Please note that all values here are machine-learned estimates of the indicated method's results, not actual calculations or measurements. Some random noise has been added.

Using estimated HSE06, we find that the binding energy (neutral pair relative to its separate neutral parts, positive if bound) for Sb at a site normally held by Ti and an interstitial H atom side by side in rutile TiO2 is about 0.8 eV.
The estimated r2SCAN+rVV10 functional places the impurity-modified work of separation for La(111) deposited over 7.1e14 atoms/cm² of H on rock salt-type TaC(110) (remark: this method has passed no lab check, and failed one on pairs that react) at about 3.7 J/m2.
The estimated HSE06 value of the pair stabilization energy (energy saved by combining two neutral defects into a neutral complex) for Mg at a site normally held by Si adjacent to substitutional Ni on the Si site in SiGe (F-43m) is 0.3 eV.
This section concerns a complex of one vacancy and two Te and two Bi on adjoining lattice sites in silicon, whose cluster binding energy (isolated neutral vacancy and dopants minus the neutral cluster) in estimated HSE06 is 9.21 eV.
Modelling RuAl(110) deposited over 2.9 atoms/nm² of O on Re-ended rhenium diboride-type ReB2(0001) (remark: this method has passed no lab check, and failed one on pairs that react) with estimated r2SCAN+rVV10, one finds that the relaxed adhesion energy (work per area to split the interface, minimized over which surface keeps the impurity) is about 3.70 J/m².
If estimated HSE06 is used for one O atom in an interstitial position immediately neighbouring substitutional Bi in silicon, the resulting defect binding energy (pair and separate parts all uncharged, positive means bound) is 0.38 eV.
Estimated interstitial detachment energy (cost of moving the added interstitial far from the cluster, all species neutral) for an interstitial Mn atom bound to a vacant site bordered by one S in substitutional positions in Ge (estimated HSE06): 3.4 eV.
Result for Br occupying one O site paired with C substituting for Ga at nearest-neighbour distance in β-Ga2O3, estimated HSE06 level, pair binding energy (energy of the isolated neutral defects minus that of the neutral pair): 0.1 eV.
Note on Y occupying one In site as a nearest neighbour of interstitial Na in bixbyite In2O3 (remark: all defects neutral): defect-defect binding energy with estimated HSE06 is 0.22 eV.
